Machine-learning estimates, not calculations

ML-HSE06 gives vacancy-mediated S diffusion in SnO (P4/nmm) (tetragonal, on O's site, paired with a vacancy of O, charge +2) an activation energy for migration of 1.87 eV.

ML-HSE06 gives Au(i)(-1) in 3C-SiC a long-range migration barrier of 1.88 eV.

ML-r2SCAN gives diffusing Sb interstitials with charge +3 in ZrSiO4 (zircon-type) a migration barrier of 1.41 eV.

ML-predicted r2SCAN gives the H interstitial in charge state -1 in BAs (zinc-blende) an energy barrier for diffusion (excluding formation) of 1.12 eV.

surrogate r2SCAN predicts that S atom at an interstitial site [+2] in CdTe (zinc-blende) has a migration barrier of 0.65 eV.

estimated r2SCAN predicts that the interstitial Cd atom in charge state +2 in θ-Al2O3 has a diffusion barrier of 0.81 eV.

estimated r2SCAN predicts that Sc_Si–V_Si pair [0] in Si (Fd-3m) (diamond-cubic) has a rate-limiting migration barrier of 2.06 eV.

ML-estimated HSE06 predicts that the -1 state of Mg-site La with an adjacent Mg vacancy in rock-salt MgO has a migration barrier of 3.03 eV.

ML-HSE06 gives mobile interstitial C carrying total charge 0 in ZrO2 (P21/c) (monoclinic) a migration barrier of 2.1 eV.

ML-predicted r2SCAN predicts that the interstitial Pt atom in charge state +1 in SiO2 (P3221) (α-quartz) has an energy barrier for diffusion (excluding formation) of 0.45 eV.

ML-estimated r2SCAN predicts that C_Te bound to a nearest-neighbour Te vacancy with charge -1 in zinc-blende ZnTe has a migration barrier of 2.05 eV.

ML-HSE06 predicts that P on interstitial sites [0] in β-Si3N4 has a migration barrier of 0.58 eV.